Values estimated by a neural network for known or invented materials (not first-principles results)

ML-r²SCAN gives BaTi2Se5 in P-1 a highest lattice vibrational frequency of 341 cm^-1.
ML-r²SCAN predicts that K2RaTa2O7 in I4/mmm has a highest lattice vibrational frequency of 849 cm^-1.
ML-r²SCAN predicts that KBiP2S6 in R3 has a highest lattice vibrational frequency of 612 cm^-1.
ML-r²SCAN gives Zr2Cr7Sn18S32 in P4/m a highest lattice vibrational frequency of 349 cm^-1.
ML-r2SCAN+U gives BaAlCo2O5 in P1 a highest lattice vibrational frequency of 844 cm^-1.
ML-r2SCAN+U predicts that Sr3CoGaO6 in P-1 has a highest lattice vibrational frequency of 657 cm^-1.
ML-r2SCAN+U gives Ba2YInO5 in Imma a highest lattice vibrational frequency of 713 cm^-1.
ML-r²SCAN gives LaMnTaO6 in P-31c a highest lattice vibrational frequency of 750 cm^-1.